Machine-learning estimates, not calculations

* TiGa3(001) (I4/mmm)/RuAl(111) (Pm-3m): estimated r2SCAN+rVV10 work of separation 4.72 J/m2
* TaN(100) (Fm-3m)/CrSb(10-10) (P63/mmc): estimated r2SCAN+rVV10 work of separation 0.88 J/m2
* PrPt2(100) (Fd-3m)/GeSe(001) (Pnma): estimated r2SCAN+rVV10 (remark: this method failed a lab check: work of separation) work of separation 1.95 J/m2
* Zn(0001) on WO2(111) (tugarinovite structure): estimated r2SCAN+rVV10 (remark: this method has passed no lab check, and failed one on pairs that react) work of separation 0.88 J/m2
* Ni(001) bonded to Ta-terminated ε-Fe2N-structured Ta2N(10−11): estimated r2SCAN+rVV10 (remark: this method has passed no lab check, and failed one on pairs that react) work of separation 5.17 J/m2
* Fm-3m Pb(111) on Fm-3m Li2Te(110): estimated r2SCAN+rVV10 (remark: this method failed a lab check: work of separation) work of separation 0.4 J/m2
* Ga(010) on NiSi2(111) (fluorite structure): estimated r2SCAN+rVV10 (remark: this method has passed no lab check, and failed one on pairs that react) work of separation 2.02 J/m2
* LaGaO3(001) (Pnma)/KTaO3(110) (Pm-3m): estimated r2SCAN+rVV10 work of separation 2.99 J/m2